Predictions of a model fitted to DFT for known or invented materials:

orthorhombic InSbTe (Pnma), (112) surface / ML-r2SCAN+rVV10 / surface energy γ: 0.5 J/m^2
triclinic Ag2O5SiZn2 (P-1), (010) surface / ML-r²SCAN / surface energy γ: 0.7 J/m^2